Machine-learning estimates for real and hypothetical materials (not simulated directly).

Crystal & Space group & Method & Remark & Result \\
\hline
monoclinic C$_6$H$_{12}$CuN$_4$OS$_2$ & Cc, #9 & ML-hybrid DFT (HSE06) & - & estimated E$_{gap}$ 3.25 eV \\
PtPb4 on Si(110), with segregated Al & - & ML-r²SCAN with HSE06 band edges & this method failed a lab check & electron barrier height 0.67 eV \\
hexagonal LiRa$_2$BiSe & P6$_3$/mmc, #194 & ML-r²SCAN+rVV10 & - & bulk modulus K 30.7 GPa \\
tetragonal Zr$_2$ZnRh$_5$(101) surface & P4/mmm, #123 & ML-DFT (r2SCAN) & - & work function φ 4.24 eV \\